Estimated by a model fitted to DFT

## 2H-WS2 (P63/mmc), nearest-neighbor pair of a sodium atom at an interstitial site and magnesium substituting for tungsten
estimated HSE06 results
remark: shallow levels aren't counted
0/-1 thermodynamic level (from VBM): 0.15 eV

## bixbyite Sc2O3, La substituting for Sc next to Se in place of one O atom
ML-predicted HSE06 results
binding energy with pair and constituents neutral: 0.2 eV

## HfZrO4 (Pc), Br at a site normally held by O with Fe substituting for Zr as its nearest neighbour, an ordered alloy
estimated HSE06 results
remark: shallow levels aren't counted
transition level above valence band (+3/+2): 0.76 eV

## silicon, complex of interstitial Na and interstitial Si
ML-predicted HSE06 results
reaction energy gain for Na_i(+1) + Si_i(-1) + e⁻ → Na_i–Si_i(-1): 1.23 eV